Surrogate-model predictions

Compound  Space group  System  Functional  Remark  Result
diamond cubic Si  Fd-3m  complex of an extra, interstitial Cr atom and a H interstitial  surrogate HSE06  shallow levels aren't counted  +1/0 ionization level above the VBM 0.24 eV
4H-SiC  -  S on the C sublattice and Na occupying one C site side by side  estimated HSE06  shallow levels aren't counted  ε(+1/0) above the valence band maximum 1.55 eV
bixbyite In2O3  -  nearest-neighbour configuration of C substituting for O and C occupying one In site  estimated HSE06  shallow levels aren't counted  (+3/+2) level measured from the valence band maximum 2.23 eV
wurtzite ZnO  -  Sb_Zn substitution paired with Ti replacing a Zn atom  surrogate HSE06  shallow levels aren't counted  transition level for +3/+2 relative to the VBM 1.72 eV
monoclinic HfO2  -  Ti_Hf-K_i pair  ML-estimated HSE06  shallow levels aren't counted  location of ε(+1/0) above the valence band edge 3.38 eV
rutile GeO2  -  S on O's site next to Zr on Ge's site  ML-HSE06  shallow levels aren't counted  +5/+4 charge-state transition energy above the VBM 0.31 eV
α-quartz SiO2  -  Lu on Si's site next to S on O's site  ML-estimated HSE06  shallow levels aren't counted  thermodynamic +2/+1 level above the valence band 1.35 eV
theta-Al2O3  -  Mo at an Al site paired with an Y_Al substitution  ML-HSE06  shallow levels aren't counted  thermodynamic charge transition level (+3/+2) from the valence band 1 eV
wurtzite AlN  P63mc  Hf on Al's site next to interstitial vanadium (V, which isn't a vacancy)  ML-estimated HSE  shallow levels aren't counted  charge-state transition level (4+/3+) referenced to the VBM 0.96 eV
monoclinic ZrO2  P21/c  Re occupying one Zr site immediately neighbouring one Ca atom in place of a host Zr atom  ML-estimated HSE06  shallow levels aren't counted  +3/+1 thermodynamic level (from VBM) 0.67 eV
monoclinic Ga2O3  -  Mo_Ga substitutional defect adjacent to a single Mg atom replacing Ga  estimated HSE06  shallow levels aren't counted  thermodynamic charge transition level (+1/0) from the valence band 2.45 eV